Fm-3m TiC(100) on I-4 ZnIn2Se4(100) | ML-r2SCAN+rVV10 (remark: this method failed a lab check) | work per unit area to separate the interface into two free surfaces 0.37 J m-2
trigonal SrMg2As2(10-11) covered by hexagonal Pt2Si3(10-10), coincidence cell 2 | ML-r2SCAN+rVV10 (remark: this method failed a lab check) | work per unit area to separate the interface into two free surfaces 0.97 J m-2